Estimates, from a fitted model

For each compound: ML-estimated heat conductivity [W/(m K)]; ML-estimated highest phonon frequency [cm⁻¹]; ML-estimated ΔH_f [eV/atom]; ML-estimated bulk modulus B [gigapascals]; ML-estimated volume per atom [Å³]
KLi2As (P21/c), 2.81, 410, -0.67, 22.1, 22.7
Ca1.004Mg0.982Fe0.0077Co0.0033Mn0.003C2O6, 5.6, 1500, -2.38, 98, 10.59
Y2Pb2O7, 1.76, 680, -2.36, 163, 13.57
V6InSe8 (R-3), 1.72, 320, -0.85, 78, 19.16
Ca8Sn3Ge, 0.96, 210, -0.72, 35.8, 31.0
Al0.23In0.77As, 7.0, 350, -0.36, 62, 26.5
Ni2GeN, 26.5, 590, -0.18, 171, 11.02
Er2CO5, 2.51, 1600, -3.15, 129, 11.80
Ir0.58Sc0.036Rh0.324Se2, 3.26, 270, -0.47, 116, 19.03
Ru2Al2.55Cd0.45, 35.6, 390, -0.58, 166, 14.24
RbAg9Se5, 0.222, 210, -0.27, 49.3, 22.5
KSn3Br13, 0.53, 260, -0.95, 9.4, 35.9
MnSnAs2, 8.4, 220, -0.19, 51, 22.5
Li0.9Ag0.1InO2, 4.07, 620, -1.93, 113, 11.23
TbCuP2, 23.4, 320, -0.97, 106, 17.12
PdSnRh2 (Fm-3m), 43.1, 210, -0.42, 200, 15.30
AgLu(MoO4)2, 1.84, 900, -2.21, 101, 13.13
Hf6RuSb2, 10.8, 210, -0.63, 132, 20.9
EuAlCu, 15.9, 260, -0.36, 54, 21.6
Ca2.458Ba0.5Mn0.003Fe0.099Al1.94Si3O12, 5.6, 1000, -3.41, 156, 10.85
Os5Bi7, 4.05, 200, 0.20, 99, 22.9
FeMgP0.23Cu0.77, 15.3, 360, -0.15, 93, 14.30
Ho2SbO3F3, 1.51, 690, -3.43, 101, 13.68
CaAl2Cd2Ga2As6, 1.74, 360, -0.52, 62, 23.2
Yb2Ho2Lu2Si6S0.7O20.3, 4.04, 1100, -3.48, 150, 12.82
Ti5Ga2.16Ge0.84, 4.95, 360, -0.52, 123, 16.48
CeOSbS2, 0.91, 480, -1.90, 68, 21.3
Al2GeO5, 8.5, 980, -2.93, 155, 10.66
Sn3Co2Te3, 3.97, 250, -0.26, 78, 23.5
Ni0.03Mg0.97TiN2Er0.02O0.03, 6.7, 760, -1.52, 172, 10.36
Al0.6975Fe0.2325Ga2 (P6/mmm), 25.3, 300, -0.10, 77, 16.77
ScMn4Si8, 7.1, 480, -0.39, 154, 13.24